Formula, Space group, Method, Maximum longitudinal piezoelectric coefficient d_33* [pC/N]
Li7Rb7S9N2O37, "Cc, #9", ML-r²SCAN, 6.3
Pr4O8AsCl, "Pmn2_1, #31", ML-r²SCAN, 12.0
AlZnLa3S7, "P6_3, #173", ML-r²SCAN, 44.4
NaBH4, "P2_12_12_1, #19", ML-r2SCAN+rVV10 and r2SCAN, 1.9
GaBiO2S, "P4mm, #99", ML-r²SCAN, 22.9
Ga2SrAs2O7, "R32, #155", ML-r²SCAN, 1.6
Th2SO7, "Pmn2_1, #31", ML-r2SCAN+rVV10 and r2SCAN, 7.6
WScN3, "Ama2, #40", ML-r²SCAN, 5.4
BaLaV2O6, I-4m2, ML-PBEsol+U, 3.6
La2MnGaO6, P1, ML-r2SCAN+U and HSE06, 11.5
ZnCaRaSb2, "Cmc2_1, #36", ML-r2SCAN+rVV10 and r2SCAN, 16.4
Y3MnAlS7, P63, ML-r2SCAN and HSE06, 14.9